Estimated by a model fitted to DFT

ML-r2SCAN+rVV10 predicts that Pm-3m YB6(111) on R-3m Ba3P2O8(0001) (remark: this method failed a lab check: work of separation) has a work of separation of 0.6 J m⁻².
ML-r2SCAN+rVV10 gives L12 ThRh3(110) with an orthorhombic BaPd(010) overlayer a work of separation of 2.1 J m⁻².
ML-r2SCAN+rVV10 predicts that tetragonal CoSn2(100) with an orthorhombic ScGe2(010) overlayer has a work of separation of 1.7 J m⁻².
ML-r2SCAN+rVV10 gives Fm-3m K2Te(111) on P63/mmc WSe2(0001) a work of separation of 0.3 J m⁻².
ML-r2SCAN+rVV10 gives trigonal Sb2Te(0001) with a cubic PdCu3(100) overlayer a work of separation of 1.6 J m⁻².
ML-r2SCAN+rVV10 predicts that trigonal Ti2O(01-11) with a monoclinic TaSe3(10-2) overlayer has a work of separation of 1.9 J m⁻².
ML-r2SCAN+rVV10 gives hexagonal MoC(10-10) with a cubic TaN(100) overlayer a work of separation of 4.6 J m⁻².
ML-r2SCAN+rVV10 gives Pm-3m ScAl3(110) on P42/mnm CrO2(110) a work of separation of 3.6 J m⁻².
ML-r2SCAN+rVV10 predicts that orthorhombic Pd3S(001) with a hexagonal NbSi2(0001) overlayer has a work of separation of 3.2 J m⁻².
ML-r2SCAN+rVV10 gives Sc(0001)/BaF2(111) (fluorite structure) (remark: this method failed a lab check: a work of adhesion's change between two substrates) a work of separation of 0.9 J m⁻².
ML-r2SCAN+rVV10 gives WC-type ZrTe(11-20) with a tetragonal PdHg(101) overlayer a work of separation of 1.6 J m⁻².
ML-r2SCAN+rVV10 predicts that Pm-3m TmTl(111) on P212121 BeO2H2(101) (remark: this method failed a lab check: work of separation) has a work of separation of 1.1 J m⁻².